Compound  Space group  Case  Functional  Result
Pu1 Se6 Sr3  Aem2, no. 39  300 K  ML-r²SCAN+rVV10  isotopically pure lattice thermal conductivity 1.1 W/(m K)
Ac2 O2 Te1  I4/mmm, no. 139  300 K  ML-r2SCAN  isotopically pure lattice thermal conductivity 6 W/(m K)
Rb4Zn2SiSn2Te10  Im-3  -  ML-r2SCAN  mean lattice thermal conductivity with one isotope of each element at 300 K by the Boltzmann equation in r2SCAN 0.29 W/(m K)
Al3 Cu4 Fe1 O8  P2_1/c, no. 14  300 K  ML-r²SCAN+U  isotopically pure lattice thermal conductivity 26 W/(m K)
Ge4 Ho6 O20 Sr3  R3c, no. 161  300 K  ML-r2SCAN  isotopically pure lattice thermal conductivity 1.4 W/(m K)
C1 Li1 N2 Rb1  P1, no. 1  -  ML-r2SCAN  mean lattice thermal conductivity with one isotope of each element at 300 K by the Boltzmann equation in r2SCAN 1.5 W/(m K)
F8 Mg2 Pd1  C2/m, no. 12  300 K  ML-r²SCAN+U  isotopically pure lattice thermal conductivity 6 W/(m K)
C1 Hf1 Na4 O8 Se1  Fdd2, no. 43  300 K  ML-r2SCAN  isotopically pure lattice thermal conductivity 1.0 W/(m K)
palladium tetrafluoride  Fdd2, no. 43  300 K  ML-r2SCAN  isotopically pure lattice thermal conductivity 4 W/(m K)
Cs1 H2 S2 Tl1  I4/m, no. 87  300 K  ML-r²SCAN+rVV10  isotopically pure lattice thermal conductivity 0.6 W/(m K)
Ba4HfAs4  P-1  temperature: 300  ML-r2SCAN  mean lattice thermal conductivity with one isotope of each element at 300 K by the Boltzmann equation in r2SCAN 0.8 W/(m K)
Cu1 K2 S2 Se2 V1  C2/c, no. 15  -  ML-r²SCAN+rVV10  mean lattice thermal conductivity with one isotope of each element at 300 K by the Boltzmann equation in r2SCAN 0.7 W/(m K)
Cd1 Cu1 Sc1 Te4 Tl2  R3m, no. 160  -  ML-r²SCAN+rVV10  mean lattice thermal conductivity with one isotope of each element at 300 K by the Boltzmann equation in r2SCAN 0.6 W/(m K)
Cd1 Cu1 Ga1 Te3  Cm, no. 8  -  ML-r²SCAN+rVV10  mean lattice thermal conductivity with one isotope of each element at 300 K by the Boltzmann equation in r2SCAN 6 W/(m K)
SrMn2O(PO4)2  C2  at 300 K  ML-r²SCAN+U  isotopically pure lattice thermal conductivity 2.8 W/(m K)
Au9 Ba3 Ga3 La4 S18  C2/m, no. 12  300 K  ML-r²SCAN+rVV10  isotopically pure lattice thermal conductivity 0.8 W/(m K)
Cs2 Mo1 S8 W1  P1, no. 1  300 K  ML-r²SCAN+rVV10  isotopically pure lattice thermal conductivity 0.8 W/(m K)
beta-aluminum hydride  -  300 K  ML-r2SCAN  isotopically pure lattice thermal conductivity 41 W/(m K)
Mg1 Ni1 O7 P2  P2_1/c, no. 14  300 K  ML-r²SCAN+U  isotopically pure lattice thermal conductivity 5 W/(m K)
H9 K2 Tc1  P-62m, no. 189  300 K  ML-r2SCAN  isotopically pure lattice thermal conductivity 1.6 W/(m K)
Cs3 Cu1 S5 W1  P2_1/m, no. 11  300 K  ML-r2SCAN  isotopically pure lattice thermal conductivity 0.4 W/(m K)
MgBe3Se4  Pmn21  at 300 K  ML-r²SCAN+rVV10  isotopically pure lattice thermal conductivity 25 W/(m K)
Fe1 O19 Sn8 Zr2  Pnma, no. 62  -  ML-r2SCAN  mean lattice thermal conductivity with one isotope of each element at 300 K by the Boltzmann equation in r2SCAN 5 W/(m K)
Mo5 O18 Si1 Sr1 Ta2  P1, no. 1  300 K  ML-r²SCAN+U  isotopically pure lattice thermal conductivity 5 W/(m K)